Output of a DFT surrogate for possibly hypothetical materials (not calculations)

* Sc3IrO in Pnma: ML-r2SCAN estimated E_gap 0.00 eV
* Cd₃In₂Te₆ in Pc: ML-r2SCAN+rVV10 electron band mass 0.130 m₀
* Al₀.₆Ba₀.₄O₁.₃/4H-SiC: ML-r2SCAN with hybrid band edges (remark: a learned potential made the glass; this method failed a lab check) ΔEc (barrier for electrons) 0.79 eV
* La₄SiSbN in Cmcm: ML-r2SCAN+rVV10 bulk modulus K 65 GPa
* largely disordered Hf₃Cu on top of HfO₂: ML-r2SCAN (remark: a learned potential made the glass) unrelaxed work of separation 4.03 J/m^2
* amorphous Sn67Al25Ta8 oxide: ML-r2SCAN with HSE06's shift (remark: a learned potential made the glass; this method failed a lab check) estimated E_Tauc 3.01 eV
* CdTh₅Se₄ in I4/m: ML-HSE06 estimated E_gap 0.00 eV
* Lu₂Sc₈Ta₃FeSn₄ in P4mm: ML-r2SCAN E_form -0.37 eV/atom
* Sr4InSnN2 in R-3m: ML-r2SCAN, from the Fermi surface ⟨ħω_p⟩ 3.20 eV
* Ni₂GaGeO₆ in R3: ML-r2SCAN+U+rVV10 modulus of rigidity (G) 97 GPa
* C12H21NO4 in P-1, at 300 K: ML-r2SCAN phonon thermal conductivity of the isotopically pure crystal 1.40 W m-1 K-1
* amorphous Mg43As40Ti17 oxynitride with 8% N: ML-r2SCAN (remark: a learned potential made the glass) formation energy per atom -2.45 eV/atom